# Neural-network predictions for known or invented materials

formula, space group, system, method, result
GaAlCaAs2O7, P63, -, ML-DFT-r2SCAN, piezoelectric stress coefficient e33 maximized over crystal orientation 0.4 C/m2
SnReAu6, I4/mmm, -, ML-DFT-r2SCAN, ε2 at 3 eV excluding the intraband (Drude) term 14
InIO4, I41/a, -, ML-DFT-r2SCAN, energy spacing of the two uppermost valence bands 0.02 eV
yttrium trifluoride (YF3), Cmcm, (001) slab, ML-DFT-r2SCAN, ESS − EV (filled surface states) 0.6 eV
Ta2Pb2Zn2O9, P-3c1, at 300 K, ML-r2SCAN+U, lattice thermal diffusivity 0.5 mm²/s
Rh8SnBe10Mn, C2/m, -, ML-DFT-r2SCAN, largest spin magnetic moment in an atom-centered sphere 3.6 μB
GaZn2CuBa, Imm2, -, ML-DFT-r2SCAN, C13 47 GPa
RhY2SC, Pmm2, -, ML-DFT-r2SCAN, ε2 at 5 eV excluding the intraband (Drude) term 5.8
TiCu3RbSe4, P-43m, -, ML-DFT-r2SCAN, predicted hydrostatic deformation potential of the gap (dE_g/dlnV) -0.1 eV
strontium pyroantimonate (Sr2Sb2O7), Fd-3m, -, ML-r2SCAN shifted to the HSE06 gap, lowest photon energy with direct absorption coefficient α_dir ≥ 10 μm⁻¹ 4.0 eV
Co7ZnAs8, Cm, -, ML-DFT-r2SCAN, largest phonon frequency in the Brillouin zone 311 cm⁻¹
Cu3VP4O16, Pm, -, ML-r2SCAN+U, energy offset ΔE to the next same-spin valence band 0.10 eV
Pt2Sc15Zr6S12N5, Cm, -, ML-DFT-r2SCAN, C13 81 GPa
OsFeLa2C, P4/mmm, -, ML-DFT-r2SCAN, ρλ product along the best axis 20 ×10⁻¹⁶ Ω m²
UOs3B2, P6/mmm, -, ML-DFT-r2SCAN, Poisson's ratio ν 0.27
Ir8CuCa7F48, P1, -, ML-DFT-r2SCAN, largest local moment 0.6 μB